Predictions of a model fitted to DFT for possibly hypothetical materials (not calculations):

Compound & Functional & Remark & Predicted Tauc optical gap [eV] \\
\hline
amorphous Al61Si22Nb17 oxynitride with 15% N & ML-r2SCAN with HSE06's shift & a learned potential made the glass; this method failed a lab check & 4.07 \\
amorphous 63ZnO–19.9Bi$_{2}$O$_{3}$–17.1La$_{2}$O$_{3}$ (mol%) & ML-r2SCAN with HSE06's shift & a learned potential made the glass; this method failed a lab check & 3.18 \\